These calculated values have been blurred a little, so none is exact.

Our approximate hybrid DFT (HSE06) estimate of the E_bind (energy cost of separating the pair) for neutral pair from neutral constituents for an In–Al defect pair (In(Zn)–Al(Zn)) in zincite (ZnO) is about -0.6 eV.
Approximate hybrid DFT (HSE06) E_bind (energy cost of separating the pair) for neutral pair from neutral constituents for a Zn–N defect pair (Zn(Ga)–N(As)) in zinc-blende GaAs (#216): about 0.41 eV.
For O on N's site next to P on N's site in wurtzite GaN (P63mc), the E_bind (energy cost of separating the pair) for neutral pair from neutral constituents expected from approximate hybrid DFT (HSE06) is 0.15 eV.
According to approximate hybrid DFT (HSE06), the E_bind (energy cost of separating the pair) for neutral pair from neutral constituents for a Ge–Ga defect pair (Ge(In)–Ga(In)) in bixbyite In2O3 equals 0.35 eV.
In the approximate hybrid DFT (HSE06) description of an O–Cl defect pair (O(i)–Cl(O)) in baddeleyite (ZrO2) (remark: Cl_O–O_i(0) has rearranged away from the named sites), the E_bind (energy cost of separating the pair) for neutral pair from neutral constituents is about 3.03 eV.
Based on approximate hybrid DFT (HSE06), the E_bind (energy cost of separating the pair) for neutral pair from neutral constituents for a Zn–F defect pair (Zn(Al)–F(O)) in sapphire (Al2O3) is estimated at 7.72 eV.
With approximate hybrid DFT (HSE06), the E_bind (energy cost of separating the pair) for neutral pair from neutral constituents for C on Si's site next to O on N's site in β-Si3N4 (P63/m) (remark: the host may rearrange around O_N(0)) is about 1.8 eV.
Based on approximate hybrid DFT (HSE06), the E_bind (energy cost of separating the pair) for neutral pair from neutral constituents for a vacancy–N defect pair (V(O)–N(O)) in rutile GeO2 is estimated at about 0.68 eV.
According to approximate hybrid DFT (HSE06), the E_bind (energy cost of separating the pair) for neutral pair from neutral constituents for a vacancy–C defect pair (V(Ge)–C(Ge)) in diamond-cubic Ge equals about -0.3 eV.
Estimated E_bind (energy cost of separating the pair) for neutral pair from neutral constituents for a Se–Ga defect pair (Se(As)–Ga(As)) in zinc-blende GaAs (approximate hybrid DFT (HSE06)): about 1.5 eV.
This section concerns a Be–Ca defect pair (Be(i)–Ca(Ga)) in α-GaN, whose E_bind (energy cost of separating the pair) for neutral pair from neutral constituents in approximate hybrid DFT (HSE06) is 4.34 eV.
If approximate hybrid DFT (HSE06) is used for a vacancy–Mg defect pair (V(B)–Mg(B)) in h-BN (#194) (remark: Mg_B–v_B(0) can rearrange into a lower defect; Mg_B–v_B(0) has rearranged away from the named sites; Mg_B–v_B can rearrange into a lower defect; v_B can rearrange into a lower defect), the resulting E_bind (energy cost of separating the pair) for neutral pair from neutral constituents is about 3.27 eV.
The value we adopt for the approximate hybrid DFT (HSE06) E_bind (energy cost of separating the pair) for neutral pair from neutral constituents of an Y–La defect pair (Y(Zr)–La(Zr)) in HfZrO4 (#7, alloy with ordered site occupancy) is about 0.6 eV.
In the approximate hybrid DFT (HSE06) description of Nb on Zr's site next to Sr on Zr's site in monoclinic ZrO2 (P21/c) (remark: the host may rearrange around Sr_Zr(0)), the E_bind (energy cost of separating the pair) for neutral pair from neutral constituents is 2.29 eV.
Next is a H–La defect pair (H(i)–La(Ca)) in fluorite CaF2, where approximate hybrid DFT (HSE06) puts the E_bind (energy cost of separating the pair) for neutral pair from neutral constituents at about 4.07 eV.
[approximate hybrid DFT (HSE06)] The E_bind (energy cost of separating the pair) for neutral pair from neutral constituents for a Hf–Hf defect pair (Hf(In)–Hf(In)) in InGaZnO4 (#10, alloy with ordered site occupancy) is 0.1 eV.
The approximate hybrid DFT (HSE06) result for the E_bind (energy cost of separating the pair) for neutral pair from neutral constituents of Zn on Al's site next to interstitial Cu in α-Al2O3 (R-3c) (remark: Zn_Al–Cu_i can rearrange into a lower defect) is about 7.3 eV.
